Properties predicted by machine learning for possibly hypothetical materials

the Ir(001)/SiC(110) (zinc blende structure) interface was studied in ML-r²SCAN+rVV10 with HSE06 band edges, where its electron barrier equals 0.91 eV.
Within ML-r²SCAN+rVV10 with HSE06 band edges, Cu(111) on BeO(11−20) (wurtzite structure) is found to have an electron barrier of 5.15 eV.
Within ML-r²SCAN+rVV10 with HSE06 band edges, the Ag(001)/LiYF4(112) (scheelite type) interface is found to have an electron barrier of 3.87 eV.
the Nb(110)/WO3(010) (monoclinic tungsten trioxide type) interface was studied in ML-r²SCAN+rVV10 with HSE06 band edges, where its electron barrier equals -0.14 eV.